Estimated by a model fitted to DFT

| Formula | Method | Remark | Work of separation [J/m²] |
|---|---|---|---|
| WC-type ZrTe(10-10)/hexagonal MoC(10-10) | ML-estimated r2SCAN+rVV10 | - | 0.7 |
| hexagonal NbSi2(0001)/CsCl-type TbZn(100) | ML-estimated r2SCAN+rVV10 | - | 3.3 |
| Pm-3m TmTl(100) on Pnma CaTiO3(010) | ML-estimated r2SCAN+rVV10 | this method failed a lab check: work of separation | 3.5 |
| β-W(111)/rhombohedral KYS2(0001) | ML-estimated r2SCAN+rVV10 | this method failed a lab check: work of separation | 0.4 |